Compound, Space group, Case, Functional, Result
cubic CuYFr₂Br₆, "Fm-3m, #225", -, ML-r2SCAN+rVV10, effective mass of holes 2.12 m0
BiMnGeCl5, C2/c, (20-1) surface, ML-r2SCAN+U, surface energy per unit area 0.10 J/m^2
Sc2BiTe, Pbcm, (211) surface, ML-r2SCAN+rVV10, work function Φ 3.54 eV
tetragonal ScLiGeO₄, "P4₁22, #91", -, ML-G0W0 with spin-orbit coupling, predicted energy gap 6.49 eV